A fitted model's guesses for known or invented materials (not first-principles results).

## AlCu4Ti2SbO12 (P1)
ML-r²SCAN+U results
G: 90 GPa

## Ag3TaPt2 (Pmc21)
ML-DFT-r2SCAN results
G: 47.2 GPa